Surrogate-model predictions

4H-SiC (P63mc), nearest-neighbour configuration of substitutional Be on the C site and a single Nb atom replacing C by ML-HSE06 => binding energy (positive if they attract) (Be_C(+1) + Nb_C(+1) → Be_C–Nb_C(+2)) 1.35 eV
polar orthorhombic HfO2, nearest-neighbour pair of the Sr-on-Hf substitution and substitutional Al on the Hf site by estimated HSE06 => binding energy at E_F = mid-gap 0.11 eV
zinc-blende GaAs, Ge on Ga's site next to Li on Ga's site by estimated HSE06 => binding energy of the complex formed via Ge_Ga(+1) + Li_Ga(-2) → Ge_Ga–Li_Ga(-1) 0.61 eV
bixbyite In2O3 (Ia-3), Sc on the In sublattice as a nearest neighbour of C on the O sublattice by ML-predicted HSE06 => Fermi-level-dependent binding energy at the conduction band's bottom 0.21 eV